Estimates, from a fitted model

For each compound: ML-estimated Young's modulus [GPa]; ML-estimated thermal conductivity k [W/(cm K)]
potassium magnesium cobalt arsenide (KMgCo2As3) | 69 0.073
orthorhombic Ho2NbS7Y (Cmcm, no. 63) | 100 0.008
Dy2CdGe2 | 130 0.14
HfZrMoC3 | 430 0.15
titanium neodymium boride (Ti0.57Nd0.43B2) | 410 0.45
Zr0.25Ti1.75O4 | 230 0.034
V5Ir2RhO18 | 100 0.050
Al1.5Ag1.5Ni2 | 140 0.54
lithium hafnium tantalum oxide (Li7Hf7Ta3O3) | 160 0.12
intermetallic YFe2Pt20 | 210 0.20
intermetallic CrCoPd | 210 0.25
Ti0.45W0.55C | 519 0.32
cubic HfTaTiCoAsC5 (Fm-3m, no. 225) | 310 0.12
TbNbTaScZrC5 | 350 0.16
intermetallic Nb1.8Os1.2 | 290 0.14
cerium manganese silver phosphide (Ce2Mn3Ag9P7) | 90 0.009